Surrogate-model predictions

At the ML-estimated HSE06 level, the Li interstitial directly beside an interstitial Fe atom in diamond cubic Si [Fd-3m] shows a binding energy of the +1 complex of 0.17 eV.
At the ML-estimated HSE06 level, the 1NN complex of La substituting for Hf with a single Hf vacancy in polar orthorhombic HfO2 shows a complex binding energy with E_F at the host's own trapped hole's level of 0.91 eV.
At the ML-predicted HSE06 level, the S_O-Si_O complex in α-Al2O3 shows a pair binding energy (S_O(0) + Si_O(-1) → S_O–Si_O(-1)) of 0.69 eV.
At the surrogate HSE06 level, Te on N's site next to Zn on Ga's site in wurtzite GaN shows a binding energy (positive if they attract) (Fermi level at the conduction band's bottom) of 0.96 eV.
At the ML-HSE06 level, Mg occupying one C site directly beside Se on the Si sublattice in 4H-SiC [P63mc] shows a fixed-charge binding energy (q = +2) of 1.9 eV.
According to ML-predicted HSE06, S at a site normally held by O and the Ta-on-Zr substitution on neighbouring sites in Hf0.5Zr0.5O2 in hafnia's polar orthorhombic form, with Hf and Zr in alternate (001) planes has an energy lowering upon pairing, S_O(0) + Ta_Zr(-3) → S_O–Ta_Zr(-3) of 0.88 eV.
According to surrogate HSE06, Cl on the N sublattice adjacent to substitutional Te on the N site in orthorhombic Si2N2O has a complex binding energy with E_F at the valence band's top of -1.31 eV.
At the ML-HSE06 level, the As-on-N substitution in the first coordination shell of W substituting for Al in wurtzite AlN [P63mc] shows a binding energy (attraction positive) for As_N(0) + W_Al(-2) → As_N–W_Al(-2) of 1.23 eV.
According to ML-HSE06, the 1NN complex of substitutional Ge on the Mg site with a single Mg vacancy in periclase (MgO) has a binding energy (attraction positive) for Ge_Mg(+2) + v_Mg(-2) → Ge_Mg–v_Mg(0) of 2 eV.
According to ML-predicted HSE06, the F_As-Nb_Al pair in zinc-blende AlAs [F-43m] has a binding energy (positive if they attract) (F_As(0) + Nb_Al(0) → F_As–Nb_Al(0)) of 1.2 eV.
According to ML-HSE06, the Ca-on-In substitution and B substituting for In side by side in cubic In2O3 has a binding energy at E_F = the host's own trapped hole's level of 0.7 eV.
At the ML-HSE06 level, the Al_Ga-B_In pair in InGaZnO4 [P2/m] (an ordered alloy) shows a binding energy (positive if they attract) (Fermi level at the valence band's top) of 0.01 eV.
At the ML-HSE06 level, F substituting for O next to an extra, interstitial C atom in α-quartz SiO2 shows a binding energy, neutral complex from neutral partners of 3.51 eV.
At the estimated HSE06 level, an extra, interstitial hydrogen atom beside gallium at a tungsten site in bulk 2H-WS2 shows a stabilization energy of the pair in Ga_W(-1) + H_i(+1) → Ga_W–H_i(0) of 0.98 eV.
At the estimated HSE06 level, Y at a Si site beside Si replacing a N atom in β-Si3N4 shows a charge-conserving binding energy for Si_N(-1) + Y_Si(-1) → Si_N–Y_Si(-2) of -0.69 eV.
According to surrogate HSE06, substitutional N on the O site adjacent to Sn on the Ti sublattice in rutile TiO2 has a E_B (neutral) of -0.04 eV.
At the ML-estimated HSE06 level, Sc on Ge's site next to interstitial F in α-quartz GeO2 [P3121] shows a defect-pair binding energy for Sc_Ge(-1) + F_i(-1) → Sc_Ge–F_i(-2) of -0.16 eV.
According to ML-HSE06, Cl on the N sublattice paired with the O-on-N substitution at nearest-neighbour distance in cubic BN has a binding energy (positive if they attract) (between neutral defects) of 1.41 eV.
According to ML-HSE06, the Mg_C-Ni_i complex in C [Fd-3m] has a stabilization energy of the pair in Mg_C(-1) + Ni_i(0) → Mg_C–Ni_i(-1) of 3.52 eV.
At the ML-estimated HSE06 level, a complex of Si substituting for Ga and a N_i interstitial in zinc-blende GaAs [F-43m] shows a pair binding energy for a Fermi level at the conduction band's bottom of 0.96 eV.
According to ML-estimated HSE06, the Cu_Ga-Li_i pair in β-Ga2O3 has a binding energy (positive if they attract) (Cu_Ga(0) + Li_i(+1) → Cu_Ga–Li_i(+1)) of 0.4 eV.
At the surrogate HSE06 level, a complex of substitutional La on the Cd sublattice and a Cr_i interstitial in zinc-blende CdTe [F-43m] shows a binding energy for La_Cd(+1) + Cr_i(+1) → La_Cd–Cr_i(+2) of -0.14 eV.
According to ML-estimated HSE06, a complex of a single N interstitial and a vacancy on the Ge sublattice at nearest-neighbour separation in zinc-blende SiGe [F-43m] (an ordered alloy) has a binding energy (positive if they attract) (Fermi level at the conduction band's bottom) of 1.86 eV.
According to ML-predicted HSE06, the nearest-neighbour configuration of interstitial Zn and a single Sn atom replacing Zn in wurtzite ZnO has a complex binding energy for total charge +2 of 0.05 eV.